Surrogate-model predictions

compound  space group  system  functional  remark  result
4H-carborundum  P6_3mc  P–Pt complex (P_Si–Pt_Si)  estimated HSE  shallow levels aren't counted  transition level ε(0/-) measured from the VBM 2.13 eV
hafnium zirconate  Pc  Li–Sc complex (Li_Hf–Sc_Hf), atomically ordered alloy  ML-HSE  -  pairing energy for EF at midgap (energy released on pairing) -0.38 eV